Approximate values from a learned model for materials that may not exist

With an ML model of the study of a defect (r²SCAN+rVV10, against HSE06's band edges), we obtain for the H interstitial (H_i) in Cu2In2Te3S [No. 5] (remark: further charges may be stable) a defect's formation energy in mid-gap, under the growth that favours it of 1.71 eV.
Calculations on interstitial H in AgCuIn2S4 [I-42m] (in the growth that favours it most) with ML-r²SCAN with HSE06 band edges (remark: further charges may be stable) yield a formation energy with Fermi level in mid gap of 1.12 eV.